Estimates, from a fitted model

compound | ML-estimated band gap [eV]
calcium lead oxide Ca₂PbO₂ (C2/c, No. 15): 1.55
Ge₀.₈₆Sn₀.₁₄Se: 1.04
indium gallium arsenide In₀.₃₉Ga₀.₆₁As: 0.88
PSe₁.₉₆Te₀.₀₄: 2.11
strontium lanthanum titanium oxide Sr₀.₈La₀.₂TiO₃: 3.31
CaMgGe₂S₆: 2.89
EuPrO3 (C2/m): 3.45
cobalt titanium manganese oxide CoTi₀.₂Mn₀.₈O₃ (R3̄, No. 148): 1.33